# Machine-learning estimates for real and hypothetical materials (not simulated directly)

We ran ML-r²SCAN+rVV10 with HSE06 band edges on Zn (0001) deposited on Li$_2$O (110) and found that its electron injection barrier is 3.31 eV.
When Pd (111) deposited on Ca-terminated CaTiO$_3$ (010) is calculated with ML-r²SCAN+rVV10 with HSE06 band edges, the electron injection barrier is 1.73 eV.
When CuAu(101) on SrF2(111) (fluorite structure) is calculated with ML-r²SCAN+rVV10 with HSE06 band edges, the electron injection barrier is 3.95 eV.
We ran ML-r²SCAN+rVV10 with HSE06 band edges on TiAl (101) deposited on Na$_2$O (111) and found that its electron injection barrier is 2.38 eV.
When Cu (001) deposited on Si-terminated La$_2$SiO$_5$ (010) is calculated with ML-r²SCAN+rVV10 with HSE06 band edges, the electron injection barrier is 2.15 eV.
We ran ML-r²SCAN+rVV10 with HSE06 band edges on RuAl (110) deposited on α-cristobalite-structured SiO$_2$ (001) and found that its electron injection barrier is 3.33 eV.
We ran ML-r²SCAN+rVV10 with HSE06 band edges on Al3Sc(111) on SiO2(110) (rutile structure) and found that its electron injection barrier is 3.18 eV.
When Na (110) deposited on Si-terminated La$_2$SiO$_5$ (010) is calculated with ML-r²SCAN+rVV10 with HSE06 band edges, the electron injection barrier is 1.09 eV.
We ran ML-r²SCAN+rVV10 with HSE06 band edges on Os (0001) deposited on Y$_2$Si$_2$O$_7$ (111) and found that its electron injection barrier is 2.67 eV.
We ran ML-r²SCAN+rVV10 with HSE06 band edges on Ga(010) on C(001) (diamond structure) and found that its electron injection barrier is 4.38 eV.
We ran ML-r²SCAN+rVV10 with HSE06 band edges on Rh (001) deposited on Sr-terminated SrSnO$_3$ (010) and found that its electron injection barrier is 0.63 eV.
When Os(0001) on LiF(001) (rock salt structure) is calculated with ML-r²SCAN+rVV10 with HSE06 band edges, the electron injection barrier is 6.63 eV.
We ran ML-r²SCAN+rVV10 with HSE06 band edges on In (101) deposited on YVO$_4$ (110) and found that its electron injection barrier is 0.24 eV.
When V (110) deposited on corundum-structured Ga$_2$O$_3$ (0001) is calculated with ML-r²SCAN+rVV10 with HSE06 band edges, the electron injection barrier is 0.53 eV.
When Ni (001) deposited on GaPO$_4$ (01−12) is calculated with ML-r²SCAN+rVV10 with HSE06 band edges, the electron injection barrier is 2.49 eV.
We ran ML-r²SCAN+rVV10 with HSE06 band edges on In(101) on NaF(001) (rock salt structure) and found that its electron injection barrier is 3.41 eV.
We ran ML-r²SCAN+rVV10 with HSE06 band edges on Os (0001) deposited on PbWO$_4$ (001) and found that its electron injection barrier is 1.78 eV.
We ran ML-r²SCAN+rVV10 with HSE06 band edges on Ni (111) deposited on La-terminated La$_2$SiO$_5$ (010) and found that its electron injection barrier is 2.52 eV.
When Cr (110) deposited on CdF$_2$ (111) is calculated with ML-r²SCAN+rVV10 with HSE06 band edges, the electron injection barrier is 0.17 eV.
We ran ML-r²SCAN+rVV10 with HSE06 band edges on Ir (001) deposited on LiF (001) and found that its electron injection barrier is 6.67 eV.
When Cu3Au(111) on MoO3(100) (molybdite structure) is calculated with ML-r²SCAN+rVV10 with HSE06 band edges, the electron injection barrier is 0.38 eV.
When Bi (0001) deposited on SnO$_2$ (101) is calculated with ML-r²SCAN+rVV10 with HSE06 band edges, the electron injection barrier is -0.22 eV.
When V (110) deposited on layered boron nitride-structured BN (0001) is calculated with ML-r²SCAN+rVV10 with HSE06 band edges, the electron injection barrier is 2.65 eV.
We ran ML-r²SCAN+rVV10 with HSE06 band edges on Bi(0001) on Sc2O3(110) (bixbyite structure) and found that its electron injection barrier is 2.93 eV.